Learned estimates of DFT results for real and hypothetical materials (not first-principles results):

Bi₃ScO₆(111) surface (Ia3̄) | ML-r2SCAN | ionization potential 5.03 eV
Ca3SnO (P63/mmc), (10-10) surface | ML-r2SCAN | ionization potential 3.11 eV
GeSnTe2 (P21/c), (100) surface | ML-r²SCAN+rVV10 | ionization potential 4.52 eV
Al2SeF4 (P2/m), (001) surface | ML-r²SCAN+rVV10 | ionization potential 7.02 eV
CsYSiO4 (P21/m), (001) surface | ML-r²SCAN+rVV10 | ionization potential 3.88 eV
Cs₂Ba₂OTe₂(100) surface (I4/mmm) | ML-r2SCAN | ionization potential 3.38 eV
GaOF (R-3m), (0001) surface | ML-r²SCAN+rVV10 | ionization potential 9.09 eV
MoPtTe4 (P212121), (001) surface | ML-r²SCAN+rVV10 | ionization potential 4.86 eV
CaAuAlO₄(010) surface (Cc) | ML-r²SCAN+rVV10 | ionization potential 6.06 eV
AgBa₃TaO₆(011̄2) surface (R3̄c) | ML-r2SCAN | ionization potential 2.98 eV
Al2GeSe (I-42d), (110) surface | ML-r2SCAN | ionization potential 5.19 eV
CsI(211) surface (Fm3̄m) | ML-r2SCAN | ionization potential 5.48 eV
Sc₃Al₄Si₂GeO₁₆(0001) surface (R3̄) | ML-r2SCAN | ionization potential 5.38 eV
BaZnTe2O7 (Ama2), (010) surface | ML-r2SCAN | ionization potential 5.30 eV
CaBi₂Si₃O₉(TeO₃) (P2₁3), (100) slab | ML-r2SCAN | ionization potential 6.31 eV
KNa3Ga4Te8 (C2), (12-1) surface | ML-r²SCAN+rVV10 | ionization potential 5.09 eV